compound  space group  system  functional  remark  result
La4Ni2ZnAl  R-3m  -  ML-r²SCAN  -  enthalpy of formation -0.2 eV/atom
Na₂Y₃Sc₉C₁₁  I4₁/acd  migration of the carbon vacancy, path: the easiest  ML-HSE06 on a learned potential's paths  -  diffusion barrier 1.9 eV
Hg₂I₃Cl  Pmm2  -  ML-r2SCAN and r2SCAN+rVV10  -  electronic contribution to the dielectric constant 5.1
Ca₃Pu₂CuF₁₆  P1̄  -  ML-HSE  -  electronic contribution to the dielectric constant 2.4
Cmce Ga(001) on C2/m NiPS3(001)  -  -  ML-r2SCAN+rVV10 with HSE06 band edges  this method failed a lab check  n-type Schottky barrier 0.8 eV
TiAl (001) (P4/mmm)/Si₂CN₄ (100) (Aea2)  -  -  ML-r2SCAN+rVV10 with HSE06 band edges  this method failed a lab check  n-type Schottky barrier 2.6 eV
Nb₁₄Te₁₆Se₇₀ glass  -  -  ML-r2SCAN with HSE06's shift  a learned potential made the glass; this method failed a lab check  estimated Tauc-plot optical bandgap 1.1 eV
V13Co3Re2Rh2  Immm  -  ML-r²SCAN  -  enthalpy of formation -0.3 eV/atom
Ni (001) on NaF (110)  -  -  ML-r2SCAN+rVV10 with HSE06 band edges  -  n-type Schottky barrier 3.2 eV
langasite-type Ca₃Al₃TaSi₂O₁₄  -  neutral aluminum-site vacancy (V_Al), Al-rich  ML-r²SCAN  -  E_f 12.7 eV
InAs/GaAs0.3125Sb0.6875 on AlAs0.125Sb0.875(001)  -  -  ML-HSE06 with spin–orbit coupling  this method failed a lab check  band offset CBM(GaAs₀.₃₁₂₅Sb₀.₆₈₇₅) − CBM(InAs) 0.5 eV
InP₀.₁₈₇₅As₀.₈₁₂₅/In₀.₈₁₂₅Ga₀.₁₈₇₅As₀.₅P₀.₅ on GaP(001)  -  -  ML-HSE06 with spin–orbit coupling  this method failed a lab check  band offset CBM(In₀.₈₁₂₅Ga₀.₁₈₇₅As₀.₅P₀.₅) − CBM(InAs₀.₈₁₂₅P₀.₁₈₇₅) 0.3 eV
amorphous Ga51Zn27Ge22 oxide  -  -  ML-r2SCAN+rVV10  a learned potential made the glass  density 5.1 g/cm3
In (001)–1L-HfSe₂ interface  -  -  ML-r2SCAN+rVV10 with HSE06 band edges  this method failed a lab check  n-type Schottky barrier 0.2 eV
CoAsO₄  C2/m  -  ML-r2SCAN+U  -  α_V/3 at room temperature 6 10⁻⁶/K
Cs₂Sn(AsO₄)₂  P3̄  -  ML-r²SCAN  -  estimated bandgap 3.9 eV